Predictions of a model fitted to DFT for known or invented materials (not calculations):

[ML-r2SCAN+rVV10] magnesium cyanamide (011̄2)/silicon(100), fit 4 (remark: this method failed a lab check): work per unit area to separate the interface into two free surfaces = 0.70 J m-2
[ML-r2SCAN+rVV10] R-3m Sr2NBr(10-11) on Fm-3m CaF2(111) (remark: this method failed a lab check): work per unit area to separate the interface into two free surfaces = 0.37 J m-2
[ML-r2SCAN+rVV10] I41/a AgTcO4(001) on Fm-3m TiC(100) (remark: this method failed a lab check): work per unit area to separate the interface into two free surfaces = 1.28 J m-2
[ML-r2SCAN+rVV10] I4/mmm KrF2(101) on P-3m1 CaMg2Sb2(0001), fit 2 (remark: this method failed a lab check): work per unit area to separate the interface into two free surfaces = 3.07 J m-2
[ML-r2SCAN+rVV10] SiC₂N₄(100)/SiGe(110) (remark: this method failed a lab check): work per unit area to separate the interface into two free surfaces = 1.38 J m-2
[ML-r2SCAN+rVV10] Ca₃SnO(110)/barium stannate (110) (remark: this method failed a lab check): work per unit area to separate the interface into two free surfaces = 1.78 J m-2
[ML-r2SCAN+rVV10] KLaO₂(0001)/AgScO₂(112̄0), fit 2 (remark: this method failed a lab check): work per unit area to separate the interface into two free surfaces = 0.67 J m-2
[ML-r2SCAN+rVV10] TiTc(100)/Bi₂Te₂S(0001) (remark: this method failed a lab check): work per unit area to separate the interface into two free surfaces = 2.58 J m-2
[ML-r2SCAN+rVV10] RbLuSe₂(0001)/zinc selenide (110) (remark: this method failed a lab check): work per unit area to separate the interface into two free surfaces = 0.21 J m-2
[ML-r2SCAN+rVV10] Ni₃Sn₄(201̄)/zirconium(IV) nitride (100) (remark: this method failed a lab check): work per unit area to separate the interface into two free surfaces = 1.66 J m-2
[ML-r2SCAN+rVV10] lanthanum bismuthide (100)/gallium(III) selenide (010), fit 2 (remark: this method failed a lab check): work per unit area to separate the interface into two free surfaces = 0.60 J m-2
[ML-r2SCAN+rVV10] PtCoO₂(0001)/germanium(111) (remark: this method failed a lab check): work per unit area to separate the interface into two free surfaces = 4.32 J m-2